We used a machine-learned model to estimate what the named method would give for every value below; these are not calculations or measurements. Some random noise has been added.

Note on Ta(110) on TiN(001) (rock salt structure) with H at a coverage of 0.83 ML trapped beneath the film (remark: not checked against measurements): interfacial work of separation (both surfaces relaxed, impurity retained by the one that binds it more strongly) with ML-r2SCAN is 0.7 J/m².
Result for the first-neighbour pair formed by the C_i defect and one Ru atom in place of a host Si atom in SiGe (F-43m), ML-HSE06 level, binding energy (neutral pair relative to its separate neutral parts, positive if bound): 1.75 eV.
Checked the ML-HSE06 neutral complex binding energy for a single Li interstitial and substitutional P on the Si site on neighbouring sites in silicon and got 0.39 eV.
Applied to CoAl(110) on rutile-type TiO2(101) with 6.0 atoms/nm² of H where the two meet (remark: not checked against measurements), ML-r2SCAN gives the relaxed adhesion energy (work per area to split the interface, minimized over which surface keeps the impurity) as 0.8 J/m².
System: the Cu_i defect held at the dopant-decorated vacancy Se3V in silicon; functional: ML-HSE06; sequential binding energy (energy with which the preformed neutral cluster holds one further neutral interstitial): 2.0 eV.
The predicted film-substrate work of separation (including relaxation, with the impurity remaining on the surface where it is more stable) for the Mo(110)/Pd2Si(10-11) (Fe2P structure) junction incorporating an amount of O equivalent to 2/3 ML (remark: not checked against measurements), using ML-r2SCAN, is 1.3 J/m².
Modelling Cl substituting for N and one Ti atom in place of a host B atom side by side in bulk hexagonal BN with ML-HSE06, one finds that the binding energy (energy released when two neutral defects form a neutral pair) is 4.9 eV.
In the case of the Ta-on-Ge substitution and Se occupying one Ge site in adjacent positions in the SiGe, ordered as zinc blende (the real alloy is random) lattice, the binding energy (energy released when two neutral defects form a neutral pair) from ML-HSE06 is about 1.1 eV.
Within ML-r2SCAN, the bulk-to-interface transfer energy (dopant energy at the best interface site minus that in the semiconductor) for the ZrMo2/SiGe(110) interface with substitutional Zn on the Si site (remark: an idealized interface) comes to -1.3 eV.
ML-HSE06 | Ga occupying one Si site next to a single Ti interstitial in HfSiO4 (I41/amd) | association energy (energy released on pairing, with all species neutral) | 6.42 eV
The ML-r2SCAN functional places the interfacial dopant segregation energy for the GdSi (FeB type)/Ge(110) interface with an extra S atom between lattice sites (remark: an idealized interface) at -2.7 eV.
The table lists the ML-r2SCAN work of separation (relaxed separated slabs minus the joined interface, per unit area, with the impurity on its preferred side) for a layer of CoAl(110) on a substrate of TiO2(101) (rutile structure) with 10.0 atoms of N per square nanometre sandwiched between them (remark: not checked against measurements) as 1.12 J/m².
The ML-HSE06 prediction for the binding energy (drop in energy from two distant neutral defects to one neutral pair) of Mn at an interstitial site as a nearest neighbour of C at a site normally held by Si in SiGe (F-43m) is 0.9 eV.
For one B atom in an interstitial position sitting between the In film and the Si(110) surface (remark: an idealized interface), ML-r2SCAN gives the segregation energy as -3.0 eV.
Result for one Ti atom in an interstitial position adjacent to interstitial B in Si (Fd-3m) (remark: all defects neutral), ML-HSE06 level, defect-pair binding energy: 2.0 eV.
